ML estimates for real and hypothetical materials (not first-principles results).

With ML-r2SCAN0, we obtain for RbSr₄(AsO₄)₃ (space group P6₃, hexagonal) a predicted bandgap energy of 6.93 eV. With ML-DFT (PBEsol), we obtain for Li₄SrP₃ (space group I4/mmm, tetragonal) a predicted bandgap energy of 0.00 eV. Calculations on Mn on Hg's site in Na4HgSb2 (space group R-3m) (in the growth that favours it most) with ML-r2SCAN+rVV10 with HSE06 band edges (remark: further charges may be stable) yield a formation energy for E_F in the middle of the band gap of 0.41 eV. Calculations on the AlₓGa₁₋ₓAs (x = 0.125)/AlₓGa₁₋ₓAs (x = 0.25) heterojunction grown on GaSb(110) with ML-HSE06+SOC (remark: this method failed a lab check) yield a CBO (Al₀.₂₅Ga₀.₇₅As relative to Al₀.₁₂₅Ga₀.₈₇₅As) of 0.13 eV.